Surrogate-model predictions

According to ML-r2SCAN+rVV10, Pm-3n V3Sb(100) on P-3m1 PtTe2(0001) has a work of separation of 2 J/m².
According to ML-r2SCAN+rVV10, a cubic GaAs(111)A/trigonal SnSe2(0001) junction has a work of separation of 0.5 J/m².
At the ML-r2SCAN+rVV10 level, P63/mmc Mg(0001) on R-3 Ba2BiSbO6(10-11) (remark: this method failed a lab check: work of separation) shows a work of separation of 1.1 J/m².
At the ML-r2SCAN+rVV10 level, Y(0001) on TiO2(001) (anatase structure) (remark: this method failed a lab check: a work of adhesion's change between two substrates) shows a work of separation of 2.8 J/m².
According to ML-r2SCAN+rVV10, P63/mmc Os(0001) on P63/mmc Ta2AlC(0001) has a work of separation of 6.2 J/m².
According to ML-r2SCAN+rVV10, a hexagonal MoSe2(0001)/tetragonal AgLaOS(001) junction has a work of separation of 0.7 J/m².
At the ML-r2SCAN+rVV10 level, a cubic TmIn3(110)/hexagonal WN(10-10) junction shows a work of separation of 1.8 J/m².
At the ML-r2SCAN+rVV10 level, an orthorhombic Ca2Sn(001)/trigonal Sm2O2Se(01-11) junction shows a work of separation of 0.9 J/m².
At the ML-r2SCAN+rVV10 level, a tetragonal MoSi2(001)/hexagonal Ni3N(0001) junction shows a work of separation of 4.9 J/m².
At the ML-r2SCAN+rVV10 level, Al(111)/Sr-terminated SrSnO3(010) (orthorhombic perovskite structure) (remark: this method failed a lab check: a work of adhesion's change between two substrates) shows a work of separation of 1.3 J/m².
At the ML-r2SCAN+rVV10 level, a hexagonal TaSi2(10-11)/orthorhombic Rb2PtS2(011) junction (remark: this method failed a lab check: work of separation) shows a work of separation of 0.6 J/m².
At the ML-r2SCAN+rVV10 level, a cubic Ba3SnO(100)/orthorhombic ScGe2(010) junction shows a work of separation of 1.9 J/m².
At the ML-r2SCAN+rVV10 level, a hexagonal Os(10-10)/cubic K(110) junction shows a work of separation of 1.5 J/m².
At the ML-r2SCAN+rVV10 level, an orthorhombic Zr3AlN(001)/TiO2(110) [P42/mnm] junction (remark: this method failed a lab check: work of separation) shows a work of separation of 2.5 J/m².
At the ML-r2SCAN+rVV10 level, an orthorhombic Zr3AlN(021)/orthorhombic AgCd2GaS4(100) junction (remark: this method failed a lab check: work of separation) shows a work of separation of 2.4 J/m².
At the ML-r2SCAN+rVV10 level, an orthorhombic ScSi(010)/orthorhombic VB(010) junction shows a work of separation of 3.2 J/m².